Source of all values: a machine-learned model estimating the named method's output, not calculations or measurements. Some random noise has been added.

When germanium containing interstitial Hf and one vanadium atom in an interstitial position as nearest neighbours is treated with surrogate HSE06, the binding energy (neutral pair relative to its separate neutral parts, positive if bound) is 1.3 eV.
What does surrogate HSE06 give for the binding energy (cost of moving the two defects far apart, all species neutral) of the Sc_i defect next to Al substituting for Si in SiGe, ordered as zinc blende (the real alloy is random)? 1.70 eV.
For a system consisting of interstitial Al adjacent to a single Ta interstitial in Ge (Fd-3m), the surrogate HSE06 neutral-pair binding energy is 1.2 eV.
Modelling an extra Ta atom between lattice sites directly beside Pt at a site normally held by Ge in SiGe, ordered as zinc blende (the real alloy is random) (remark: all defects neutral) with surrogate HSE06, one finds that the pair binding energy is about 1.9 eV.
What does surrogate HSE06 give for the pair binding strength (energy by which the neutral pair lies below its separate neutral constituents) of Cu at an interstitial site next to substitutional In on the Ge site in germanium? 1.2 eV.
For reference, the surrogate HSE06 interstitial detachment energy (cost of moving the added interstitial far from the cluster, all species neutral) for a complex of one vacancy and one Se on adjoining lattice sites in germanium with one Ag atom in an interstitial position attached is 3.6 eV.
The entry for the nearest-neighbour configuration of Ca on a host lattice site and H at an interstitial site in Ge records the surrogate HSE06 neutral-pair binding energy (positive when the pair is more stable than its separate neutral parts) as 1.92 eV.
The value we adopt for the surrogate HSE06 interstitial trapping energy (energy before capture minus energy after, neutral charge states throughout) of the BV complex in Si after capturing an extra N atom between lattice sites is about 4.1 eV.
In surrogate HSE06, the binding energy associated with substitutional In on the Ge site in the first coordination shell of a single Li interstitial in SiGe (F-43m) (remark: all defects neutral) is 1.4 eV.
The pair stabilization energy (energy saved by combining two neutral defects into a neutral complex) that surrogate HSE06 assigns to substitutional Sc on the Ge site in the first coordination shell of an extra Co atom between lattice sites in SiGe, ordered as zinc blende (the real alloy is random) is 1.8 eV.
